crystal, theory, φBn [eV]
interface between nickel(001) and β-NaFeO2-type magnesium silicon nitride (010), ML-r2SCAN+rVV10 with HSE06 band edges, 3.03